Surrogate-model predictions

The (Mn_{Ga} + Hᵢ) complex in IGZO (space group #10) (chemically ordered alloy) was studied in ML-HSE06 (remark: shallow levels aren't counted), where its transition level above valence band (+2/+1) equals 0.71 eV.
Within surrogate HSE06, Ta on Hf's site next to Ti on Hf's site in monoclinic HfO2 (space group P21/c) is found to have a binding energy (positive if they attract) (between neutral defects) of 1.16 eV.
Vacancy-assisted diffusion of substitutional Ru on N sites in WC-type tantalum mononitride was studied in ML-estimated r²SCAN, where its migration barrier equals 4.98 eV.
The (Sr_{Si} + Zr_{Si}) complex in hafnon (hafnium orthosilicate) was studied in surrogate HSE06, where its binding energy (positive if they attract) (Sr_Si(+2) + Zr_Si(0) → Sr_Si–Zr_Si(+2)) equals 0.34 eV.